crystal; space group; case; functional; remark; result
Ag; Fm-3m; dilute Si solute; ML-r2SCAN meta-GGA; -; heat of solution from its element 0.88 eV
BaSe3; P-421m, #113; interstitial magnesium atom; ML-HSE06 hybrid DFT; further charges may be stable; transition level above valence band (+1/0) 1.34 eV
C12H14CaN8; P21/c, #14; -; ML-HSE06 hybrid DFT; -; predicted band gap 5.37 eV
amorphous Mg82Al13La5 oxynitride with 76% N; -; -; ML-r2SCAN+rVV10; a learned potential made the glass; density 3.07 g/cm³
1L-WSi2N4 on an AuIn2 (111) electrode; -; -; ML-r2SCAN+rVV10 with HSE06 band edges; this method failed a lab check; electron barrier 0.87 eV
Pt2VO6; P2/m, #10; aluminum at the platinum position; ML-HSE06 hybrid DFT; further charges may be stable; transition level above valence band (0/-1) 0.21 eV
TaMo2Be2; P4/mbm, #127; -; ML-r2SCAN meta-GGA; -; predicted band gap 0.00 eV
Zr3Ir/gallium antimonide (001) interface; -; -; ML-r2SCAN meta-GGA; -; interface energy -0.07 J/m²